Estimates, from a fitted model

For each compound: ML-estimated highest phonon frequency [wavenumbers]; ML-estimated formation enthalpy per atom [eV atom⁻¹]; ML-estimated melting point [K]; ML-estimated bulk modulus [GPa]; ML-estimated thermal conductivity λ [W m⁻¹ K⁻¹]
VMnMoO$_7$ [P$\bar{1}$, no. 2], 1002 -2.11 1214 60 1.99
Cu$_3$TeSe$_3$Cl, 256 -0.29 813 48.3 0.85
NdMoO$_4$ [I4$_1$/amd, no. 141], 810 -2.83 1897 123 3.89
Ni$_2$GeS$_4$, 404 -0.50 1211 88 3.22
AlS, 478 -1.22 1374 31.9 11.6
SbScHg$_2$O$_6$ [R3, no. 146], 710 -1.77 1480 151 3.43
Ti$_{0.08}$V$_{0.92}$CrSO$_7$, 1252 -2.02 1163 49.2 3.28
RbNiSiO3F, 1021 -2.54 1549 70 2.56
LiVGa$_{0.02}$Si$_{1.98}$O$_6$, 1072 -2.92 1676 121 5.9
Ho2MnO8Y2, 695 -3.50 2204 167 1.71
KGd$_2$Br$_5$, 193 -2.07 978 20.1 0.72
Rb$_2$TeSe$_2$, 213 -0.92 741 17.4 0.69
Ag$_{0.95}$Rb$_{0.05}$H, 1168 0.18 633 46.6 2.01
Cs$_2$MoSe$_4$, 361 -0.95 932 12.5 0.77
CsSrH3, 920 -0.48 979 18.4 2.35
SnTe$_2$, 173 -0.21 842 29.0 1.66